Machine-learning estimates, not calculations

| Formula | Method | Work of interfacial separation [J m⁻²] |
|---|---|---|
| cubic V(110) grown on cubic SrMg(111) | estimated r²SCAN+rVV10 | 2.3 |